In place of calculations or measurements, all entries below give a machine-learned model's estimate of what the named method would yield. Some random noise has been added.

Evaluating the work of adhesion (energy per area to part the interface into relaxed surfaces, leaving the impurity where the energy is lower) for lead(001) on tungsten disilicide (110) (molybdenum disilicide type) with chlorine at a coverage of 1.33 ML between them (remark: not checked against measurements) with estimated DFT (r2SCAN) gives 0.8 J/m2.
For the film-substrate work of separation (including relaxation, with the impurity remaining on the surface where it is more stable) of the thallium(0001)-on-tantalum carbide (001) (rock salt type) interface carrying fluorine at an areal density of 3.0 nm^-2 (remark: this method has passed no lab check, and failed one on pairs that react), estimated r2SCAN+rVV10 yields 1.01 J/m2.
Here the interfacial work of separation for the zinc(0001)/lithium oxide (110) (antifluorite type) boundary decorated with 3.4 nitrogen atoms per square nanometre (remark: this method failed a lab check: a work of adhesion's change between two substrates) is given by estimated r2SCAN+rVV10 as 1.2 J/m2.
This section concerns the bismuth(0001)/dimolybdenum nitride (100) (anti-anatase type) stack with oxygen at an areal density of 3.0 nm^-2 between the layers (remark: this method has passed no lab check, and failed one on pairs that react), whose relaxed work of separation (impurity left on the energetically preferred surface) in estimated r2SCAN+rVV10 is 1.0 J/m2.
Estimated DFT (r2SCAN) predicts the work of separation after relaxation for vanadium(110) bonded to pentatitanium trisilicide (10-10) (Mn5Si3 type) with 9.2 atoms of hydrogen per square nanometre in between (remark: not checked against measurements) to be 4.0 J/m2.
The table lists the estimated DFT (r2SCAN) relaxed work of adhesion for yttrium(0001) on hafnium carbide (001) (rock salt type) with a sheet density of 7.5e14 phosphorus atoms per cm² where the two meet (remark: not checked against measurements) as about 1.62 J/m2.
Method: estimated r2SCAN+rVV10; property: relaxed separation work; structure: nickel monoaluminide (110)/thorium dioxide (111) (fluorite type) with 5.3e14 magnesium atoms per square centimetre between film and substrate (remark: this method failed a lab check: a work of adhesion's change between two substrates); value: 1.14 J/m2.
Based on estimated r2SCAN+rVV10, the work of separation (relaxed separated slabs minus the joined interface, per unit area, with the impurity on its preferred side) for palladium(001) bonded to yttrium oxyfluoride (0001) (rhombohedral oxyfluoride type) with carbon at 4.8 atoms per nm² in between (remark: this method failed a lab check: a work of adhesion's change between two substrates) is estimated at 0.4 J/m2.
